Estimates, from a fitted model

# ML-estimated shear modulus μ [GPa]; ML-estimated thermal conductivity [W/(m K)]; ML-estimated highest optical mode frequency [cm⁻¹]; ML-estimated enthalpy of formation [eV/atom]; ML-estimated bulk modulus [GPa]
monoclinic C2O7Y2 (#12) | 52 3.12 1578 -2.8 116
Si5Ni6 | 81 19.5 437 -0.48 180
Mn3CaO7 | 57 3.85 734 -2.2 97
As3PSi2Zn2 | 47.6 9.6 461 -0.29 80
IrB2 (iridium diboride) | 116 38.6 836 -0.17 311
ErCoOs | 56 7.7 277 -0.31 179
Ba0.92Ni4Sb1.34Sn10.66 | 38.5 16.1 203 -0.32 80
RbGdCl4 | 10.1 1.20 245 -2.5 23.8
orthorhombic Ba3SbAs (#59) | 15.5 0.78 167 -1.2 29.6
Li0.85Ni0.15 | 8.5 53 424 0.01 21.8
Zr3Sn0.11Ge0.89C2 | 112 25.3 603 -1.0 170
Cr0.088Al0.8Co6.32W0.792 (Pm-3m) | 98 20.5 308 -0.08 205
Zr2AsF11 | 14.9 1.24 753 -3.3 23.7
NbHCr | 86 26.9 994 -0.13 193
Cs2TeC2 | 7.9 1.35 1468 -0.30 17.7
ZrPt5P | 72 10.9 311 -0.9 220
CaDy2B2O7 | 62 2.80 1252 -3.5 143
hexagonal ZnTe0.9S0.1 (#186) | 24.0 3.36 282 -0.64 54
NbPd2 | 83 48.7 219 -0.37 205
Ni4Sn3.53Sb8.47 | 40.0 21.7 213 -0.24 76
Al0.68N0.12Co6.32W0.88 | 100 15.1 344 -0.08 217
KCsY4F14 | 32.5 1.99 502 -4.2 68
Al2.32Pt1.68 | 86 74 354 -1.0 174
Zr4InN3 | 98 10.1 527 -1.6 190
PrAgGe | 45.7 1.90 200 -0.68 82
Sr2Re7 | 60 12.7 242 0.13 155
Nb0.9Ta0.1 | 38.7 40.3 218 -0.05 172
NaInF4 | 26.8 2.92 463 -2.9 63
Ti3Si0.2Ge0.8C2 | 133 34.3 677 -0.9 182
CaGd2Fe2O7 | 75 3.50 679 -2.9 167
EuBr3 | 11.0 1.14 183 -2.0 23.8
K3Bi7Se12 | 16.3 0.72 160 -0.57 30.9